Neural-network predictions (not first-principles results):

| Compound | Symmetry | System | Method | Remark | Result |
|---|---|---|---|---|---|
| Mn2PdAl | I4/mmm, No. 139 | - | ML-r²SCAN | without LO-TO splitting | ω_max(Γ) 294 cm^-1 |
| Ni5Pt2 | P4/mmm, No. 123 | - | ML-r²SCAN | - | shear modulus G 95 GPa |
| single-layer PbI2 on a VS2 electrode | - | - | ML-r2SCAN+rVV10 with HSE06 band edges | this method failed a lab check | Schottky barrier to the conduction band 1.37 eV |
| a-Pr0.6Ta0.4O1.9 on top of GaP | - | - | ML-r2SCAN with hybrid band edges | a learned potential made the glass; this method failed a lab check; 4f levels left out | conduction band offset ΔE_c (positive if lower in GaP) 1.31 eV |
| Ru3CuGa | C2/m, No. 12 | - | ML-r²SCAN | - | unscreened plasma frequency 3.48 eV |
| Ga3AlP4 | P-43m | C on P's site | ML-r2SCAN with HSE06 band edges | further charges may be stable | (0/-) charge transition level above the VBM 0.05 eV |
| KY(NH2)4 | C2/c | - | ML-HSE06 | - | electronic part of the relative permittivity (ε_el) 2.66 |
| NaSrZn3Si | Fmmm, No. 69 | - | ML-r2SCAN+rVV10 | - | predicted band gap 0.00 eV |